Surrogate-model predictions

compound & space group & system & method & remark & result \\
\hline
ordered Hf0.5Zr0.5O2 & Pc, #7 & defect pair of Mg on the Hf site and Mn on the Hf site, an ordered alloy & estimated DFT-HSE06 & - & pair binding energy for Mg_Hf′′ + Mn_Hf′′′ → (Mg_Hf–Mn_Hf)′′′′′ (positive = bound) -0.75 eV \\
ZB indium monophosphide & - & defect pair of Ag on the In site and C on the P site & estimated DFT-HSE06 & shallow levels aren't counted & (1-/2-) level's depth below the conduction band minimum 0.72 eV \\
monoclinic zirconium(IV) oxide & P2_1/c, #14 & interstitial N diffusion, q = +5 & ML-estimated DFT-r2SCAN & - & migration barrier 1.51 eV \\
monoclinic hafnium(IV) oxide & P2_1/c, #14 & defect pair of a K interstitial and a N interstitial & ML-predicted DFT-HSE06 & - & pair binding energy for neutral defects (positive = bound) 3.6 eV \\
wurtzite zinc monoxide & - & defect pair of Ca on the Zn site and Li on the Zn site & ML-DFT-HSE06 & shallow levels aren't counted & (0/1-) level relative to the valence band maximum 0.29 eV \\
3C-carborundum & F-43m, #216 & Cu–vacancy pair moving on the Si sublattice, q = -2 & ML-estimated DFT-r2SCAN & - & migration barrier 3.48 eV \\
zinc-blende gallium monophosphide & F-43m, #216 & defect pair of Ag on the Ga site and O on the P site & ML-DFT-HSE06 & - & pair binding energy for Ag_Ga′′ + O_P^• → (Ag_Ga–O_P)′ (positive = bound) 1.75 eV \\
monoclinic gallium sesquioxide & - & defect pair of Cl on the O site and a Na interstitial & estimated DFT-HSE06 & - & pair binding energy for Cl_O^• + Na_i^• → (Cl_O–Na_i)^•• (positive = bound) -0.34 eV \\
2H-aluminium nitride & - & defect pair of As on the Al site and Fe on the Al site & ML-estimated DFT-HSE06 & - & pair binding energy for neutral defects (positive = bound) 0.65 eV \\
alpha-quartz SiO2 & P3221 & C on O's site next to Re on Si's site & surrogate DFT-HSE06 & shallow levels aren't counted & (2+/1+) level relative to the valence band maximum 1.18 eV \\
La2O3 & P-3m1 & Ga migration by the interstitial mechanism, hexagonal, charge -1 & surrogate DFT-r2SCAN & - & migration barrier 0.69 eV \\
hafnon (hafnium(IV) silicate) & - & defect pair of Sn on the Hf site and a H interstitial & ML-estimated DFT-HSE06 & - & pair binding energy for EF at midgap (positive = bound) 0.11 eV \\
C & Fd-3m & As migration by the interstitial mechanism, diamond-cubic, charge 0 & ML-DFT-HSE06 & - & migration barrier 4.45 eV \\
2H-tungsten(IV) selenide & - & defect pair of C on the Se site and a Li interstitial & ML-predicted DFT-HSE06 & shallow levels aren't counted & (0/1-) level relative to the valence band maximum 0.56 eV \\
β-trisilicon tetranitride & - & defect pair of a Si-on-N antisite defect and a Cr interstitial & ML-predicted DFT-HSE06 & - & pair binding energy for Si_N^• + Cr_i^× → (Si_N–Cr_i)^• (positive = bound) 2.33 eV \\
zinc-blende Si0.5Ge0.5 & - & defect pair of Al on the Ge site and F on the Ge site, an ordered alloy & ML-predicted DFT-HSE06 & - & pair binding energy for neutral defects (positive = bound) 1.62 eV \\
diamond cubic elemental silicon & - & defect pair of Mg at a substitutional site and a Be interstitial & ML-estimated DFT-HSE06 & - & pair binding energy for Mg_Si′′ + Be_i^•• → (Mg_Si–Be_i)^× (positive = bound) 2.43 eV \\
zinc-blende GaSb & F-43m & Ge on Ga's site next to a vacancy of Ga & ML-predicted DFT-HSE06 & - & pair binding energy for neutral defects (positive = bound) 1.09 eV \\
α-aluminum(III) oxide & - & defect pair of C on the Al site and Sn on the Al site & estimated DFT-HSE06 & - & pair binding energy for C_Al′′′ + Sn_Al′ + e⁻ → (C_Al–Sn_Al)′′′′′ (positive = bound) 1.89 eV \\
Y3Al5O12 & Ia-3d & Se migration by the interstitial mechanism, garnet, charge 0 & estimated DFT-r2SCAN & - & migration barrier 0.58 eV \\
rutile germanium(IV) oxide & P4_2/mnm, #136 & W–vacancy pair moving on the Ge sublattice, q = -2 & ML-predicted DFT-HSE06 & - & migration barrier 3.62 eV \\
tetragonal rutile tin(IV) oxide & - & defect pair of Ta on the Sn site and Ti on the Sn site & surrogate DFT-HSE06 & - & pair binding energy for Ta_Sn^• + Ti_Sn^• → (Ta_Sn–Ti_Sn)^•• (positive = bound) -0.11 eV \\
zinc-blende ZnTe & - & defect pair of Hf on the Zn site and the Zn vacancy & ML-predicted DFT-HSE06 & - & pair binding energy for Hf_Zn^× + V_Zn′′ → (Hf_Zn–V_Zn)′′ (positive = bound) 0.26 eV \\
wurtzite gallium mononitride & - & defect pair of O on the N site and a Be interstitial & ML-DFT-HSE06 & - & pair binding energy for O_N^• + Be_i^•• → (O_N–Be_i)^••• (positive = bound) -1.23 eV \\
CuAu-I ordered InGaAs2 & P-4m2 & Al on In's site next to Mo on In's site, an ordered alloy & ML-estimated DFT-HSE06 & - & pair binding energy for Al_In^× + Mo_In^• → (Al_In–Mo_In)^• (positive = bound) -0.05 eV \\
rhombohedral lanthanum aluminium oxide & - & defect pair of Ti on the Al site and Y on the Al site & estimated DFT-HSE06 & shallow levels aren't counted & (1+/0) level relative to the valence band maximum 4.06 eV \\
fluorite-type cobalt disilicide & Fm-3m, #225 & S–vacancy pair moving on the Co sublattice & ML-DFT-r2SCAN & - & migration barrier 2.99 eV \\
sinoite (disilicon dinitride oxide) & - & defect pair of W on the Si site and a Li interstitial & estimated DFT-HSE06 & - & pair binding energy for W_Si^× + Li_i′ → (W_Si–Li_i)′ (positive = bound) 1.84 eV \\
MgO (magnesium monoxide) & Fm-3m, #225 & defect pair of Ge on the Mg site and a H interstitial & ML-estimated DFT-HSE06 & - & pair binding energy for EF at midgap (positive = bound) -0.64 eV \\
2H-MoS2 & P63/mmc & C on S's site next to interstitial Cr & surrogate DFT-HSE06 & - & pair binding energy for C_S′ + Cr_i^• → (C_S–Cr_i)^× (positive = bound) 2.17 eV \\
BN & P63/mmc & Cl migration by the vacancy mechanism, hexagonal, on N's site, paired with a vacancy of N, charge +1 & estimated DFT-r2SCAN & - & migration barrier 5.65 eV \\
zircon-type ZrSiO4 & I4_1/amd, #141 & interstitial Sr diffusion, q = +2 & ML-predicted DFT-r2SCAN & - & migration barrier 0.58 eV \\